{"compound": "K2Mo(IO3)6", "space_group": "R-3", "method": "ML-r2SCAN meta-GGA", "ΔE to next CB (same spin) [eV]": 0.74}
{"compound": "HoCoO4", "space_group": "I4122", "method": "ML-r2SCAN+U", "ΔE to next CB (same spin) [eV]": 0.04}
{"compound": "CrNbO4", "space_group": "Cm", "method": "ML-r2SCAN+U", "ΔE to next CB (same spin) [eV]": 0.20}
{"compound": "Cr3CaMo2O9", "space_group": "R3", "method": "ML-r2SCAN+U", "ΔE to next CB (same spin) [eV]": 0.09}
{"compound": "Ba2Sr2FeF11", "space_group": "P32", "method": "ML-r2SCAN+U", "ΔE to next CB (same spin) [eV]": 0.00}
{"compound": "Cr(S2O5)(SO4)", "space_group": "Cc", "method": "ML-r2SCAN meta-GGA", "ΔE to next CB (same spin) [eV]": 0.02}
{"compound": "Sr4NiTaO8", "space_group": "Cmmm", "method": "ML-r2SCAN+U", "ΔE to next CB (same spin) [eV]": 2.64}
{"compound": "CaCrSeO6", "space_group": "C2", "method": "ML-r2SCAN meta-GGA", "ΔE to next CB (same spin) [eV]": 1.09}
{"compound": "Rb2Au2USe4", "space_group": "C2/m", "method": "ML-r2SCAN+rVV10", "ΔE to next CB (same spin) [eV]": 0.16}
{"compound": "Ba2Y11Mn3Se18S5", "space_group": "Cmc21", "method": "ML-r2SCAN meta-GGA", "ΔE to next CB (same spin) [eV]": 0.00}
{"compound": "Pd4FeGa2S6F4", "space_group": "Pnma", "method": "ML-r2SCAN meta-GGA", "ΔE to next CB (same spin) [eV]": 0.03}
{"compound": "CaLaCrZrO6", "space_group": "Pc", "method": "ML-r2SCAN+U", "ΔE to next CB (same spin) [eV]": 0.02}
{"compound": "PrCeO2Te", "space_group": "Cc", "method": "ML-r2SCAN meta-GGA", "ΔE to next CB (same spin) [eV]": 0.10}
{"compound": "Sr4Fe5BO14", "space_group": "C2", "method": "ML-r2SCAN+U", "ΔE to next CB (same spin) [eV]": 0.34}
{"compound": "SrFe2O(BO3)2", "space_group": "R32", "method": "ML-r2SCAN+U", "ΔE to next CB (same spin) [eV]": 0.01}
{"compound": "La3In8Bi4Ir9S36", "space_group": "P-1", "method": "ML-r2SCAN+U", "ΔE to next CB (same spin) [eV]": 0.06}